P-3m1 SrMg2Sb2(0001) on I4/mcm KN3(100); ML-r2SCAN+rVV10 with HSE06 band edges; valence-band edge of SrMg2Sb2 above that of KN3 3.37 eV